Surrogate-model predictions

Calculations on Re(0001)/zircon-structured YVO₄(110) with ML-estimated r²SCAN+rVV10 (remark: this method failed a lab check: a work of adhesion's change between two substrates) yield a W_sep of 1.14 J/m^2.
Calculations on the LuS(100) [Fm-3m]/MgO(100) [Fm-3m] interface with ML-estimated r²SCAN+rVV10 (remark: this method failed a lab check: work of separation) yield a W_sep of 0.45 J/m^2.
With ML-estimated r²SCAN+rVV10, we obtain for Zn(0001)/spinel-structured ZnGa₂O₄(001) (remark: this method failed a lab check: a work of adhesion's change between two substrates) a W_sep of 1.07 J/m^2.
Calculations on the Cr₃Si(110) [Pm-3n]/NbAu₂(10-10) [P6/mmm] interface with ML-estimated r²SCAN+rVV10 yield a W_sep of 5.27 J/m^2.
With ML-estimated r²SCAN+rVV10, we obtain for the PtGe(001) [Pnma]/Al₂Ge₂O₇(11-1) [C2/c] interface (remark: this method failed a lab check: work of separation) a W_sep of 0.65 J/m^2.
Calculations on Ce(111) on V-ended VB2(0001) (aluminium diboride structure) with ML-estimated r²SCAN+rVV10 (remark: this method has passed no lab check, and failed one on pairs that react) yield a W_sep of 3.35 J/m^2.
Calculations on the YbHg(110) [Pm-3m]/Nb₃Pt(110) [Pm-3n] interface with ML-estimated r²SCAN+rVV10 yield a W_sep of 3.04 J/m^2.
Calculations on the CoPt(101) [P4/mmm]/Ge(111) [Fd-3m] interface with ML-estimated r²SCAN+rVV10 (remark: this method failed a lab check: work of separation) yield a W_sep of 2.45 J/m^2.